compound	symmetry	system	method	remark	result
Hf3O12Sn4Ti	Pm, #6	-	ML-DFT-HSE06	-	predicted E_gap 3.27 eV
BeCu7Zn3	P2_1, #4	-	ML-DFT-PBEsol	-	enthalpy of formation -0.07 eV/atom
ordered CaZn0.5Mg0.5	Amm2, #38	-	ML-r²SCAN+rVV10	-	enthalpy of formation -0.13 eV/atom
H21C16N8O5	P1, #1	at 300 K	ML-r²SCAN+U	-	isotopically pure lattice thermal conductivity 1.45 W m-1 K-1
non-crystalline InGeSe (atomic ratio In:Ge:Se = 38:16:46)	-	-	ML-r²SCAN+rVV10	a learned potential made the glass	gravimetric density 5.62 g/cc
Bi3MgPbTe3(111) slab	Pm-3m, #221	-	ML-r²SCAN+rVV10	-	surface energy 0.31 J/m2
AuPb2/InAlAs2(001) Schottky contact	-	-	ML-DFT-r2SCAN	-	specific interfacial energy 0.62 J/m2
non-crystalline Si–Ca–O–N (26.8 at.% Si, 12 at.% Ca, 52.7 at.% O and 8.6 at.% N)	-	-	ML-r²SCAN+rVV10	a learned potential made the glass	Young's modulus E 82 GPa
Sr(OH)Br (strontium hydroxide bromide)	I-4, #82	-	ML-DFT-r2SCAN	-	electron effective mass m* 0.36 m₀
Cd3Na14O20Sb4	Cc, #9	migration of the cadmium interstitial, ion charge: 2, path: the easiest	ML-r²SCAN on a learned potential's paths	-	E_mig 0.54 eV
AlSb/Al0.625Ga0.375As0.1875Sb0.8125 heterostructure, coherently strained to (001)-oriented GaSb	-	-	ML-HSE06 with spin–orbit coupling	this method failed a lab check	VBM of AlSb relative to Al0.625Ga0.375As0.1875Sb0.8125 -0.10 eV
non-crystalline Si–Al–O–N (20 at.% Si, 20 at.% Al, 40.2 at.% O and 19.8 at.% N)	-	-	ML-DFT-r2SCAN	a learned potential made the glass	formation energy -2.32 eV/atom